{"compound": "SnSr/amorphous ZrO₂ gate stack", "method": "ML-r²SCAN", "remark": "a learned potential made the glass", "unrelaxed work of separation [J/m²]": 2.02}
{"compound": "Fe₆CoN", "space_group": "R3̄", "system": "(0001) surface plane", "method": "ML-r²SCAN", "surface energy [J/m²]": 2.18}
{"compound": "Li2MgGe", "space_group": "P-43m", "method": "ML-HSE", "electronic permittivity": 15.9}
{"compound": "Fe2(C2Zn4)(HPZn4)2·2H2O", "space_group": "P-1", "method": "ML-r2SCAN+U+rVV10", "hole mass [m_e]": 1.32}